# Values estimated by a neural network

Task: estimate the ML-r2SCAN meta-GGA result for SnCr4CuSe8 (F-43m, cubic).
Answer: elastic stiffness C11 97 GPa

Q: What does ML-r2SCAN meta-GGA give for YMg4Ti2CoSi2Ir3 (I4/mmm, tetragonal)?
A: The elastic stiffness C11 is 238 GPa.

Task: estimate the ML-r2SCAN meta-GGA result for WMn3Ti2 (P63/mmc, hexagonal).
Answer: elastic stiffness C11 265 GPa

Q: What does ML-r2SCAN meta-GGA give for ZnPt3Rh4 (I4/mmm, tetragonal)?
A: The elastic stiffness C11 is 358 GPa.